Predictions of a model fitted to DFT for known or invented materials (not calculations):

Task: estimate the ML-r2SCANh result for Zn2CdO3 (No. 36).
Answer: high-frequency dielectric constant 4.34